Formula & Symmetry & Case & Theory & Remark & Result \\
\hline
amorphous 68.4GeO2-31.6Ta2O5 (mol%) & - & - & ML-r²SCAN with HSE06's shift & a learned potential made the glass; this method failed a lab check & estimated optical band gap (Tauc) 4.99 eV \\
Hf2Co2Al & Immm & - & ML-r²SCAN+rVV10 & - & estimated E_g 0.00 eV \\
amorphous Sb25Ga9Te41Se25 & - & - & an ML model of a learned potential & - & mass density 5.58 g/cm³ \\
Fe3Ta on amorphous SiO2 & - & - & ML-DFT-r2SCAN & a learned potential made the glass & W_sep (unrelaxed) 1.92 J m⁻² \\
Re4O & P-3m1 & - & ML-DFT-r2SCAN & - & shear modulus μ 145 GPa \\
Tm3O4F & R-3m & - & ML-DFT-HSE06 & 4f levels left out & estimated E_g 6.09 eV \\
Rb7H5Se & Cmcm & - & ML-DFT-r2SCAN & - & isotopically pure average lattice thermal conductivity at room temperature (r2SCAN, BTE) 0.78 W m-1 K-1 \\
amorphous 40.9HfO2-26.5ZrO2-22.1SrO-10.5Al2O3 (mol%) & - & - & ML-DFT-r2SCAN & a learned potential made the glass & ε(0) 16.3 \\
amorphous Sb71Ge3S26 & - & - & ML-DFT-r2SCAN & a learned potential made the glass & ε(0) 37.8 \\
ScTl & Pnma & (102) facet & ML-DFT-r2SCAN & - & surface formation energy 0.99 J m⁻² \\
Au(001) on W2C(111) (ζ-Fe2N structure) & - & - & ML-r²SCAN+rVV10 & this method failed a lab check & separation work 3.05 J m⁻² \\
Ba5Te2Pd3Se5 & P1 & at 300 K & ML-r²SCAN+rVV10 & - & lattice thermal conductivity κ_l in the absence of isotopic disorder 0.79 W m-1 K-1 \\
Fr4Zn2SnGeTe8 & P-1 & - & ML-r²SCAN+rVV10 & - & formation enthalpy -0.74 eV per atom \\
ScRe2B4 & Immm & - & ML-DFT-r2SCAN & - & B_0 291 GPa \\
titanium dioxide & I4_1/amd & Ta substituting for Ti (Ta_Ti) & ML-DFT-HSE06 & further charges may be stable & transition level ε(+1/0) measured from the VBM 3.66 eV \\
Na3Sn2Cl7 & Cm & - & ML-r²SCAN+rVV10 & - & shear modulus μ 7.4 GPa \\
body-centered cubic W(100) deposited on orthorhombic GeAsSe(001) & - & - & ML-r²SCAN+rVV10 with HSE06 band edges & this method failed a lab check & barrier height Φ_Bn 1.31 eV \\
FrCsTc2O8 & I4/m & Mo substituting for Tc (Mo_Tc) & ML-DFT-HSE06 & further charges may be stable & transition level ε(+1/0) measured from the VBM 1.71 eV \\
amorphous As14Se64Te14S8 & - & - & ML-DFT-r2SCAN & a learned potential made the glass & ε(0) 12.6 \\
LaNiSb & I4_1md & (110) facet & an ML model of the study of adsorption in HSE06+D4 (starting from r²SCAN's structures) & - & COOH adsorption energy (HSE06+D4) -2.40 eV \\
Al12Ga5P3Au10 & Pna2_1 & - & ML-DFT-PBEsol & - & shear modulus μ 38.1 GPa \\
CoSi2(110)/monolayer WSSe (S side down) & - & - & ML-r²SCAN+rVV10 & - & W_ad (unrelaxed) 0.57 J m⁻² \\
Li3ScCl6 & P63/mcm & (11-22) surface & ML-r²SCAN+rVV10 & - & ionisation energy 7.62 eV \\
YIr & Pm-3m & - & ML-DFT-r2SCAN & - & shear modulus μ 44.2 GPa \\